Learned estimates of DFT results for real and hypothetical materials (not first-principles results).

SiAlZnOx glass (Si:Al:Zn = 51:34:15) was studied in ML-r²SCAN+rVV10 (remark: a learned potential made the glass), where its formation energy equals -2.86 eV per atom. GeWTiBiOx glass (Ge:W:Ti:Bi = 58:26:11:5) was studied in ML-r²SCAN+rVV10 (remark: a learned potential made the glass), where its formation energy equals -1.99 eV per atom. Within ML-r²SCAN+rVV10, Ge–As–Te–Se glass (31 at.% Ge, 8 at.% As, 25 at.% Te and 36 at.% Se) (remark: a learned potential made the glass) is found to have a formation energy of -0.06 eV per atom. Within ML-r²SCAN+rVV10, Si:H glass (12 at.% H, ρ = 2.199 g/cm³) (remark: a learned potential made the glass) is found to have a formation energy of 0.26 eV per atom. InSnSiOx glass (In:Sn:Si = 50:37:13) was studied in ML-r²SCAN+rVV10 (remark: a learned potential made the glass), where its formation energy equals -1.93 eV per atom. Within ML-r²SCAN+rVV10, BiLaSiOx glass (Bi:La:Si = 71:18:11) (remark: a learned potential made the glass) is found to have a formation energy of -1.97 eV per atom. amorphous Ge56Sn12Te28Se4 was studied in ML-r²SCAN+rVV10 (remark: a learned potential made the glass), where its formation energy equals 0.06 eV per atom. TiSi glass (atomic ratio Ti:Si = 20:80) was studied in ML-r²SCAN (remark: a learned potential made the glass), where its formation energy equals 0.05 eV per atom. amorphous Ge53Al36Ti11 oxide was studied in ML-r²SCAN+rVV10 (remark: a learned potential made the glass), where its formation energy equals -2.37 eV per atom. Sn–P–Te glass (63 at.% Sn, 29 at.% P and 8 at.% Te) was studied in ML-r²SCAN+rVV10 (remark: a learned potential made the glass), where its formation energy equals 0.06 eV per atom. Hf-Al-La-Si-O-N glass (cation ratio Hf:Al:La:Si = 46:44:5:5, N/(N+O) = 0.28) was studied in ML-r²SCAN+rVV10 (remark: a learned potential made the glass), where its formation energy equals -2.89 eV per atom. MgZrPOx glass (Mg:Zr:P = 49:35:16) was studied in ML-r²SCAN+rVV10 (remark: a learned potential made the glass), where its formation energy equals -3.19 eV per atom. TeTaZrLaOx glass (Te:Ta:Zr:La = 63:18:13:6) was studied in ML-r²SCAN+rVV10 (remark: a learned potential made the glass), where its formation energy equals -1.96 eV per atom. amorphous Fe54Hf21Si25 was studied in ML-r²SCAN (remark: a learned potential made the glass), where its formation energy equals -0.22 eV per atom. Within ML-r²SCAN+rVV10, amorphous H45Y19N32C4 at 1.897 g/cm³ (remark: a learned potential made the glass) is found to have a formation energy of -1.05 eV per atom. Within ML-r²SCAN+rVV10, amorphous In73Zn16Al11 oxide (remark: a learned potential made the glass) is found to have a formation energy of -1.91 eV per atom.